Surrogate-model predictions

Compound  Theory  Remark  Result
Cc Cu2SiSe3(010) on Pnma LaGaO3(100)  ML-predicted r2SCAN+rVV10  -  work per unit area to separate the interface into two free surfaces 1.5 J m⁻²
antifluorite Ir2P(100) covered by hexagonal NiSb(10-11)  ML-predicted r2SCAN+rVV10  -  work per unit area to separate the interface into two free surfaces 4.07 J m⁻²
trigonal La2O3(0001) covered by orthorhombic Cu3Ge(001)  ML-predicted r2SCAN+rVV10  this method failed a lab check: work of separation  work per unit area to separate the interface into two free surfaces 0.88 J m⁻²
hexagonal Dy(0001) covered by MAX-phase Ti2AlN(0001)  ML-predicted r2SCAN+rVV10  -  work per unit area to separate the interface into two free surfaces 3.1 J m⁻²
half-Heusler ThNiSn(110) covered by tetragonal ZnF2(110)  ML-predicted r2SCAN+rVV10  -  work per unit area to separate the interface into two free surfaces 1.48 J m⁻²
orthorhombic ScSi(111) covered by orthorhombic PtSi(101)  ML-predicted r2SCAN+rVV10  -  work per unit area to separate the interface into two free surfaces 2.81 J m⁻²
tetragonal CuAl2(110) covered by cubic ScSb(100)  ML-predicted r2SCAN+rVV10  -  work per unit area to separate the interface into two free surfaces 1.31 J m⁻²
Im-3m Li(110) on P21/m Ta2Se3(10-1)  ML-predicted r2SCAN+rVV10  -  work per unit area to separate the interface into two free surfaces 1.46 J m⁻²
hexagonal MoTe2(0001) covered by rhombohedral LiCoO2(0001)  ML-predicted r2SCAN+rVV10  -  work per unit area to separate the interface into two free surfaces 0.5 J m⁻²
cubic SrMg(100) covered by orthorhombic CaAg(001)  ML-predicted r2SCAN+rVV10  -  work per unit area to separate the interface into two free surfaces 1.4 J m⁻²
rutile RuO2(101) covered by hexagonal Ni3N(0001)  ML-predicted r2SCAN+rVV10  -  work per unit area to separate the interface into two free surfaces 2.9 J m⁻²
CsCl-type HoHg(110) covered by CsCl-type PrHg(110)  ML-predicted r2SCAN+rVV10  -  work per unit area to separate the interface into two free surfaces 2.16 J m⁻²
D03 Fe3Al(110) covered by hexagonal VB2(10-11)  ML-predicted r2SCAN+rVV10  -  work per unit area to separate the interface into two free surfaces 4.63 J m⁻²
Sr(001)/S-terminated Ti2SC(0001) (211 MAX type) interface  ML-predicted r2SCAN+rVV10  this method has passed no lab check, and failed one on pairs that react  reversible work per unit area to separate the interface into two free surfaces 2.29 J m⁻²
I4/mcm Ta2B(101) on P6/mmm VB2(10-12)  ML-predicted r2SCAN+rVV10  -  work per unit area to separate the interface into two free surfaces 4.78 J m⁻²
trigonal SrGeTeO6(0001) covered by orthorhombic Cu3Ge(100)  ML-predicted r2SCAN+rVV10  this method failed a lab check: work of separation  work per unit area to separate the interface into two free surfaces 0.45 J m⁻²
Pnma SrRuO3(010) on Pca21 CoAsS(100)  ML-predicted r2SCAN+rVV10  this method failed a lab check: work of separation  work per unit area to separate the interface into two free surfaces 1.59 J m⁻²
Pbam Ti9Se2(010) on Im-3m W(110)  ML-predicted r2SCAN+rVV10  -  work per unit area to separate the interface into two free surfaces 3.47 J m⁻²
fcc Au(111) covered by NaCl-type NdTe(100)  ML-predicted r2SCAN+rVV10  -  work per unit area to separate the interface into two free surfaces 1.63 J m⁻²
orthorhombic SrH2(001) covered by α-Ta(100)  ML-predicted r2SCAN+rVV10  this method failed a lab check: work of separation  work per unit area to separate the interface into two free surfaces 1.62 J m⁻²
cubic YB12(110) covered by tetragonal Sn(101)  ML-predicted r2SCAN+rVV10  -  work per unit area to separate the interface into two free surfaces 1.91 J m⁻²
tetragonal Mo5Si3(100) covered by bcc Li(100)  ML-predicted r2SCAN+rVV10  -  work per unit area to separate the interface into two free surfaces 2.35 J m⁻²
cubic ZnS(110) covered by fcc Au(100)  ML-predicted r2SCAN+rVV10  this method failed a lab check: work of separation  work per unit area to separate the interface into two free surfaces 0.91 J m⁻²
L12 NbRh3(110) covered by cubic TiW(110) [bcc (110)]  ML-predicted r2SCAN+rVV10  -  work per unit area to separate the interface into two free surfaces 5.24 J m⁻²